Please note that all values here are machine-learned estimates of the indicated method's results, not actual calculations or measurements. Some random noise has been added.

Evaluating the complex binding energy for neutral defects (positive if bound) for an interstitial Pt atom adjacent to Ca substituting for Sr in antiferrodistortive strontium titanate with surrogate HSE06 hybrid DFT gives 1.4 eV.
Surrogate HSE06 hybrid DFT predicts the binding energy E_b (neutral defects, energy released on pairing) for an In–Mo defect pair (In_{Ga}–Moᵢ) in GaSb to be 0.22 eV.
Density functional theory with surrogate HSE06 hybrid DFT puts the pair binding energy (positive if bound) for neutral defects for a La–O defect pair (La_{Ga}–O_{i}) in 3C-gallium(III) phosphide at 1.4 eV.
According to surrogate HSE06 hybrid DFT, the binding energy (positive if they attract) (between neutral defects) for a nearest-neighbor Ag$_{i}$–Mo$_{i}$ pair in hexagonal La$_{2}$O$_{3}$ equals 0.8 eV.
Evaluating the E_bind for neutral pair from neutral constituents (isolated defects minus complex) for Ta_{i}-Ru_{Si} in hafnon (HfO4Si) with surrogate HSE06 hybrid DFT gives 8.3 eV.
For the binding energy (positive if they attract) (between neutral defects) of a complex of a bromine-for-antimony substitution and a nitrogen-for-antimony substitution (Br_{Sb}–N_{Sb}) in GaSb (gallium antimonide), surrogate HSE06 hybrid DFT yields about 0.8 eV.
The surrogate HSE06 hybrid DFT result for the E_b (energy released on pairing) for neutral pair from neutral constituents of Niᵢ-Scᵢ in cubic scandium(III) oxide is 0.6 eV.
The binding energy (positive if they attract) (between neutral defects) that surrogate HSE06 hybrid DFT assigns to interstitial B next to interstitial W in HfZrO4 (Pc, an ordered alloy) is 0.4 eV.
The predicted binding energy (positive if they attract) (between neutral defects) for interstitial Sc complexed with a N-on-Te substitution in ZnTe (zinc telluride), using surrogate HSE06 hybrid DFT, is 2.52 eV.
This section concerns Nb on Ga's site next to interstitial F in CuAu-I ordered InGaAs2 (P-4m2, an ordered alloy), whose E_bind for neutral defects (positive = bound) in surrogate HSE06 hybrid DFT is 2.0 eV.
